Machine-learning estimates, not calculations

1. Y2O3 (space group Ia-3), Ni_Y bound to a nearest-neighbour Y vacancy carrying total charge -2, bixbyite: estimated HSE06 hopping barrier for long-range diffusion 2.43 eV
2. ZnS (space group F-43m), vacancy-mediated As_S (V_S partner) in the -1 charge state, zinc-blende: ML-estimated HSE06 rate-limiting migration barrier 2.78 eV
3. SiC (space group F-43m), F_int carrying total charge +1, 3C: estimated HSE06 hopping barrier for long-range diffusion 2.79 eV
4. HfO2, In(i)^+3, polar orthorhombic: surrogate HSE06 rate-limiting migration barrier 2.1 eV
5. YF3 (space group Pnma), Pt(i) with charge +2, orthorhombic: ML-estimated HSE06 migration barrier 2.01 eV
6. SrTiO3, interstitial Sc atom [+3], tetragonal: ML-estimated r2SCAN migration barrier 1.78 eV
7. C (space group Fd-3m), substitutional Ba on the C sublattice diffusing with a C vacancy with charge +2, diamond-cubic: surrogate r2SCAN hopping barrier for long-range diffusion 8.93 eV
8. fluorite-type NiSi2, Si-site Mn with an adjacent Si vacancy: surrogate r2SCAN hopping barrier for long-range diffusion 2.04 eV
9. TiO2 (space group I41/amd), Ta migration by the interstitial mechanism, anatase, charge +5: surrogate r2SCAN migration barrier 2.36 eV
10. InP (space group F-43m), C_P + V_P complex in the 0 charge state, zinc-blende: ML-predicted HSE06 activation energy for migration 2.28 eV
11. ZnTe (space group F-43m), Zr_Zn + V_Zn complex [0], zinc-blende: surrogate r2SCAN migration barrier 1.47 eV
12. ZnSe, S(i) in the +1 charge state, zinc-blende: estimated r2SCAN migration energy 0.77 eV